Estimates, from a fitted model

Columns: ML-estimated band-gap energy [electron-volts]; ML-estimated melting point [kelvin]
ytterbium praseodymium aluminum carbide (Yb₂PrAl₉C₉) 1.04, 2091
cesium iron iodide (CsFeI₃) 2.38, 805
BaAg2Sn0.05Ge0.95S4 2.02, 1212
Bi₂Se₀.₀₉Te₂.₉₁ 0.19, 853
ErCr2O2 0.41, 2076
cubic europium cerium selenide (EuCe₂Se₄) [I4̄3d, no. 220] 1.45, 1901
Bi0.9Na0.1FeO3 2.14, 1312
Cs₁.₉₈K₀.₀₂NaYI₆ 3.88, 943